Surrogate-model predictions

| Formula | Case | Theory | Remark | Result |
|---|---|---|---|---|
| A-type lanthanum sesquioxide | Si_O-Al_La associate | ML-estimated HSE06 hybrid DFT | - | binding energy (positive if they attract) (between neutral defects) 1.32 eV |
| monoclinic zirconium(IV) oxide | Mn_i-Ti_Zr associate | ML-estimated HSE06 hybrid DFT | - | binding energy (positive if they attract) (Ti_Zr(0) + Mn_i(+1) → Ti_Zr–Mn_i(+1)) 0.56 eV |
| wurtzite beryllium monoxide | Cr_i-Si_Be associate | estimated HSE06 hybrid DFT | shallow levels aren't counted | transition level above valence band (+3/+2) 3.74 eV |
| sinoite (disilicon dinitride oxide) | Sn_Si-La_Si associate | ML-estimated HSE06 hybrid DFT | shallow levels aren't counted | transition level above valence band (0/-1) 1.81 eV |